Learned estimates of DFT results for materials that may not exist (not calculations):

amorphous Se₅₄Ge₂₅Te₁₁Sb₁₀ / ML-r2SCAN+rVV10 (remark: a learned potential made the glass) / energy of formation from the elements -0.2 eV atom⁻¹
interface of Zn₀.₄₃₇₅Cd₀.₅₆₂₅Se with Zn₀.₆₈₇₅Cd₀.₃₁₂₅S₀.₈₁₂₅Se₀.₁₈₇₅, coherently strained to (001)-oriented InP / ML-HSE06+SOC (remark: this method failed a lab check) / valence band discontinuity ΔEv (positive if higher in Zn₀.₄₃₇₅Cd₀.₅₆₂₅Se) 0.2 eV